ML estimates for materials that may not exist.

When Ag6Zr2HfSe3S6 (11-1) in No. 10 (from the bulk band edges) is calculated with ML-HSE06, the ionization potential (IP) is 5.79 eV. We ran ML-r2SCAN+rVV10 on Lu2BaS4 (100) in No. 62 (from the bulk band edges) and found that its ionization potential (IP) is 4.33 eV. When Al6Ca2SrC6 (0001) in No. 164 (from the bulk band edges) is calculated with ML-HSE06, the ionization potential (IP) is 2.15 eV. We ran ML-r²SCAN on the (010) surface of Cu2MnAsO6 in P1 (from the bulk band edges) and found that its ionization potential (IP) is 5.93 eV. We ran ML-HSE06 on the (011) surface of Lu4Al2O9 in P21/c (from the bulk band edges) and found that its ionization potential (IP) is 7.13 eV. We ran ML-HSE06 on RaBAsO5 (10-10) in No. 152 (from the bulk band edges) and found that its ionization potential (IP) is 8.01 eV. When RuSiTe (11-1) in No. 14 (from the bulk band edges) is calculated with ML-r²SCAN, the ionization potential (IP) is 4.91 eV. We ran ML-HSE06 on ScAs3S6 (0001) in No. 193 (from the bulk band edges) and found that its ionization potential (IP) is 6.19 eV. When the (112) surface of As2O2S in I4/mmm (from the bulk band edges) is calculated with ML-r²SCAN, the ionization potential (IP) is 5.24 eV. When Sr3Te2S (10-12) in No. 164 (from the bulk band edges) is calculated with ML-HSE06, the ionization potential (IP) is 4.71 eV. When CdW2SiTe2Se2 (001) in No. 5 (from the bulk band edges) is calculated with ML-r2SCAN+rVV10, the ionization potential (IP) is 4.87 eV. We ran ML-HSE06 on the (111) surface of AuInTe in Pnma (from the bulk band edges) and found that its ionization potential (IP) is 4.95 eV. We ran ML-r2SCAN+U on the (001) face of CuWO4 (copper tungstate) in No. 129 (from the bulk band edges) and found that its ionization potential (IP) is 7.77 eV. We ran ML-HSE06 on the (10-17) surface of AgScS2 in R-3m (from the bulk band edges) and found that its ionization potential (IP) is 6.15 eV. We ran ML-HSE06 on C30H40S2 (001) in No. 2 (from the bulk band edges) and found that its ionization potential (IP) is 4.67 eV. We ran ML-HSE06 on Ba2Mn6O21Te2 (20-1) in No. 12 (from the bulk band edges) and found that its ionization potential (IP) is 7.68 eV. We ran ML-r²SCAN on Al8Lu2Ba4O19 (11-1) in No. 5 (from the bulk band edges) and found that its ionization potential (IP) is 6.03 eV. When kesterite copper zinc germanium selenide (102) (from the bulk band edges) is calculated with ML-r2SCAN+rVV10, the ionization potential (IP) is 5.24 eV. When the (311) face of CdV2O6 (cadmium metavanadate) in No. 12 (from the bulk band edges) is calculated with ML-HSE06, the ionization potential (IP) is 8.51 eV. When double perovskite MgSnLa2O6 (100) (from the bulk band edges) is calculated with ML-r2SCAN+U, the ionization potential (IP) is 6.44 eV. We ran ML-HSE06 on Ba2P2S7 (011) in No. 62 (from the bulk band edges) and found that its ionization potential (IP) is 5.89 eV. We ran ML-HSE06 on ZrNaRbO3 (011) in No. 15 (from the bulk band edges) and found that its ionization potential (IP) is 5.03 eV. We ran ML-HSE06 on ordered In0.875Al0.125Sb (331) in No. 216 (from the bulk band edges) and found that its ionization potential (IP) is 4.78 eV. We ran ML-r²SCAN on Hf2Sr3O7 (001) in No. 68 (from the bulk band edges) and found that its ionization potential (IP) is 6.07 eV. When the (10-17) surface of SiSe2 in R-3m (from the bulk band edges) is calculated with ML-r2SCAN+rVV10, the ionization potential (IP) is 5.98 eV. We ran ML-HSE06 on the (131) surface of CsGa2RuO6 in Cmcm (from the bulk band edges) and found that its ionization potential (IP) is 6.84 eV. We ran ML-HSE06 on the (101) face of Ca(OH)Br (calcium hydroxide bromide) in No. 62 (from the bulk band edges) and found that its ionization potential (IP) is 7.64 eV. When CdZn5S6 (131) in No. 12 (from the bulk band edges) is calculated with ML-HSE06, the ionization potential (IP) is 6.09 eV. When Sn2SrS5 (010) in No. 56 (from the bulk band edges) is calculated with ML-r2SCAN+rVV10, the ionization potential (IP) is 5.79 eV. We ran ML-r2SCAN+rVV10 on SnSrSe2 (001) in No. 129 (from the bulk band edges) and found that its ionization potential (IP) is 4.21 eV. We ran ML-HSE06 on In5Ba2As5 (201) in No. 62 (from the bulk band edges) and found that its ionization potential (IP) is 3.73 eV. We ran ML-HSE06 on the (011) surface of Ca(H2TeO4)2(HTeO4)2 in P-1 (from the bulk band edges) and found that its ionization potential (IP) is 8.44 eV.